{"formula": "Cr₅Ge₂Sb", "sg": "I4/mcm", "xc": "ML-r2SCAN", "energy of the lowest-lying plasmon [eV]": 18}
{"formula": "Ba₃CaB₂N₄", "sg": "I4/mmm", "xc": "ML-r2SCAN", "energy of the lowest-lying plasmon [eV]": 4}